Estimates from a network trained on simulations for real and hypothetical materials.

At the ML-r²SCAN and HSE06 level, Sc3ZnIn4AgSe12 [R-3] shows a refraction index of 2.84.
At the ML-r2SCAN level, Ti₂W₄CdBi₂ [Pbcm, No. 57] shows a highest plasma frequency ωp in any direction of 3.79 eV.
According to ML-r²SCAN shifted to the HSE06 gap, BaNa₂CaMnSn₂ [R3̄m, No. 166] has a n(589 nm) of 3.92.
At the ML-r2SCAN level, LaPd₂In₉ [I4₁/amd, No. 141] shows a colour parameter L* of 87.4.